# Estimates from a network trained on simulations for materials that may not exist

KGeBi in C2221, (010) surface | ML-r2SCAN | ionization energy: 3.37 eV
AgMgCr4Se8 in F-43m | ML-r2SCAN | average linear thermal expansivity at T = 300 K: 8.8 10⁻⁶/K